Task: estimate the ML-r2SCAN meta-GGA result for La₅CoP₂ [#55].
Answer: interband part of Im ε(ω) at a photon energy of 0.75 eV 41.8

Task: estimate the ML-r2SCAN meta-GGA result for NiPt₂Si₆ [#71].
Answer: interband part of Im ε(ω) at a photon energy of 0.75 eV 29.4

Q: What does ML-r2SCAN meta-GGA give for Ir₃InSn₂ [#139]?
A: The interband part of Im ε(ω) at a photon energy of 0.75 eV is 24.4.

Q: What does ML-r2SCAN meta-GGA give for Sc₆Ir₅Zn [#71]?
A: The interband part of Im ε(ω) at a photon energy of 0.75 eV is 78.

Task: estimate the ML-r2SCAN meta-GGA result for MgPd₂Ni₃ [#12].
Answer: interband part of Im ε(ω) at a photon energy of 0.75 eV 59

Q: What does ML-r2SCAN meta-GGA give for Ba₂PdAuGa₄ [#38]?
A: The interband part of Im ε(ω) at a photon energy of 0.75 eV is 40.3.

Q: What does ML-r2SCAN meta-GGA give for Al2Ga8GePt2 [P21/m]?
A: The interband part of Im ε(ω) at a photon energy of 0.75 eV is 62.

Task: estimate the ML-r2SCAN meta-GGA result for CaIrPdGe₂ [#2].
Answer: interband part of Im ε(ω) at a photon energy of 0.75 eV 40.6

Task: estimate the ML-r2SCAN meta-GGA result for Sr₂Ag₂Bi₄Al [#69].
Answer: interband part of Im ε(ω) at a photon energy of 0.75 eV 26.3

Q: What does ML-r2SCAN meta-GGA give for Rh6MnPt [P4/mmm]?
A: The interband part of Im ε(ω) at a photon energy of 0.75 eV is 122.

Task: estimate the ML-r2SCAN meta-GGA result for Y₃Mg₃Sc₂Al₂Ga₅ [#123].
Answer: interband part of Im ε(ω) at a photon energy of 0.75 eV 37.4

Q: What does ML-r2SCAN meta-GGA give for HoNiSn [#189]?
A: The interband part of Im ε(ω) at a photon energy of 0.75 eV is 14.7.

Q: What does ML-r2SCAN meta-GGA give for Sr₂Ni₄SbAs₃ [#111]?
A: The interband part of Im ε(ω) at a photon energy of 0.75 eV is 39.1.

Task: estimate the ML-r2SCAN meta-GGA result for LaAl₂ [#227].
Answer: interband part of Im ε(ω) at a photon energy of 0.75 eV 57

Task: estimate the ML-r2SCAN meta-GGA result for ErTa3AgMoP [P63/mmc].
Answer: interband part of Im ε(ω) at a photon energy of 0.75 eV 44.9

Task: estimate the ML-r2SCAN+rVV10 result for BaZr₄Se₈ [#166].
Answer: interband part of Im ε(ω) at a photon energy of 0.75 eV 0.54

Q: What does ML-r2SCAN meta-GGA give for Sc₆RuRh₅ [#65]?
A: The interband part of Im ε(ω) at a photon energy of 0.75 eV is 55.

Q: What does ML-r2SCAN meta-GGA give for Mg3Pt2Cu3 [Pmmm]?
A: The interband part of Im ε(ω) at a photon energy of 0.75 eV is 47.9.

Task: estimate the ML-r2SCAN meta-GGA result for Y6Zr3P2S [C2/m].
Answer: interband part of Im ε(ω) at a photon energy of 0.75 eV 33.2

Q: What does ML-r2SCAN meta-GGA give for ZrScIn5W2C6 [Cm]?
A: The interband part of Im ε(ω) at a photon energy of 0.75 eV is 30.2.

Q: What does ML-r2SCAN meta-GGA give for LaCa₅Zn₆ [#65]?
A: The interband part of Im ε(ω) at a photon energy of 0.75 eV is 43.5.

Task: estimate the ML-r2SCAN meta-GGA result for PdAu₃Fe [#12].
Answer: interband part of Im ε(ω) at a photon energy of 0.75 eV 56

Q: What does ML-r2SCAN+rVV10 give for BaLaZr₆C₆ [#51]?
A: The interband part of Im ε(ω) at a photon energy of 0.75 eV is 26.0.

Task: estimate the ML-r2SCAN meta-GGA result for Li₇AlZn₅Cr₂Fe [#139].
Answer: interband part of Im ε(ω) at a photon energy of 0.75 eV 46.8

Q: What does ML-r2SCAN meta-GGA give for TiGaPZn [#216]?
A: The interband part of Im ε(ω) at a photon energy of 0.75 eV is 38.5.

Q: What does ML-r2SCAN meta-GGA give for MoZn₂Al [#123]?
A: The interband part of Im ε(ω) at a photon energy of 0.75 eV is 16.4.

Q: What does ML-r2SCAN meta-GGA give for Ca3Ag2Zn9 [Immm]?
A: The interband part of Im ε(ω) at a photon energy of 0.75 eV is 67.

Task: estimate the ML-r2SCAN meta-GGA result for Sc6GeSb2Se3 [C2/m].
Answer: interband part of Im ε(ω) at a photon energy of 0.75 eV 3.63

Task: estimate the ML-r2SCAN meta-GGA result for Fe₅Pt₄Ge [#65].
Answer: interband part of Im ε(ω) at a photon energy of 0.75 eV 38.6

Task: estimate the ML-r2SCAN meta-GGA result for Sc₃V₂Ga₂Co₂Sn₂ [#6].
Answer: interband part of Im ε(ω) at a photon energy of 0.75 eV 25.9

Task: estimate the ML-r2SCAN meta-GGA result for PdPtZn₂ [#123].
Answer: interband part of Im ε(ω) at a photon energy of 0.75 eV 15.9

Q: What does ML-r2SCAN meta-GGA give for ZrTa₂Al [#119]?
A: The interband part of Im ε(ω) at a photon energy of 0.75 eV is 54.